None of the values below was calculated or measured; each is a machine-learned estimate of what the named method would yield. Some random noise has been added.

For Cu at an interstitial site at the interface between Al and Si(110) (remark: an idealized interface), the estimated r2SCAN interfacial segregation energy is -1.6 eV.
[estimated HSE06] The binding energy (separated minus paired, all defects neutral) for Zn on the Si sublattice and the Ag interstitial side by side in SiGe (F-43m) is 2.01 eV.
System: O-ended PdCoO2(0001) (delafossite structure) coated with Pt3Sn(111), with B at 12.3 atoms per nm² at the boundary (remark: not checked against measurements); functional: estimated r2SCAN; interfacial work of separation (both surfaces relaxed, impurity retained by the one that binds it more strongly): 2.7 J/m².
Entry for the B_i defect adjacent to Cl at an interstitial site in Si: estimated HSE06 pair binding energy (energy of the isolated neutral defects minus that of the neutral pair) = 1.0 eV.
For a system consisting of substitutional Sn sitting between the TiAl2 film and the Si(111) surface (remark: an idealized interface), the estimated r2SCAN solute segregation energy (energy with the dopant at its preferred interface site less that with it in the semiconductor) is about -0.8 eV.
The entry for the S interstitial with C on the O sublattice as its nearest neighbour in polar orthorhombic HfO2 (remark: all defects neutral) records the estimated HSE06 pairwise binding energy as about 2.7 eV.
Evaluating the interface segregation energy for one Nb atom in an interstitial position at the interface of Ge(110) with an overlayer of Mo3Si (remark: an idealized interface) with estimated r2SCAN gives -3.4 eV.
Our estimated HSE06 estimate of the pair binding energy (neutral charge states, negative if unbound) for a pair of adjacent defects in GaP comprising a single Ta interstitial and a single P vacancy is about 3.1 eV.
The binding energy that estimated HSE06 assigns to a substitutional Te atom next to a single Li interstitial in Ge (Fd-3m) (remark: all defects neutral) is 0.23 eV.
For the complex binding energy (sum of the two neutral formation energies minus that of the neutral pair) for α-Al2O3 with an interstitial F atom sitting right next to an extra B atom between lattice sites, the estimated HSE06 value is about 7.0 eV.
As for Li at an interstitial site sitting between the Sr5Ge3 film and the SiGe(001) surface (remark: an idealized interface), the dopant segregation energy (best interface site relative to the semiconductor interior, negative if the interface is preferred) with estimated r2SCAN comes out at about -0.3 eV.
Our estimated HSE06 estimate of the complex binding energy (sum of the two neutral formation energies minus that of the neutral pair) for the nearest-neighbour configuration of the B-on-Ge substitution and substitutional Fe in germanium is about 0.45 eV.
The estimated r2SCAN number for the work of separation after relaxation of the Cr(110)/N-ended TaN(0001) (tungsten carbide structure) boundary decorated with 4.7e14 atoms/cm² of Cr (remark: not checked against measurements) is 3.0 J/m2.
Next is a defect pair in CdTe (F-43m) with the Re_Cd substitutional defect next to Na at an interstitial site, where estimated HSE06 puts the neutral binding energy (referenced to the two isolated neutral defects, positive if pairing is favoured) at 0.4 eV.
The estimated r2SCAN functional places the relaxed work of separation (impurity left on the energetically preferred surface) for Ru(0001) in contact with LaAlO3(10-14) (rhombohedral perovskite structure) across an interface containing O at 0.40 monolayer coverage (remark: not checked against measurements) at about 1.1 J/m².
Estimated relaxed adhesion energy (work per area to split the interface, minimized over which surface keeps the impurity) for the Au(001)/aluminium diboride-type ScB2(10-11) junction incorporating 5.7e14 atoms/cm² of H (remark: not checked against measurements) (estimated r2SCAN): 1.12 J/m2.
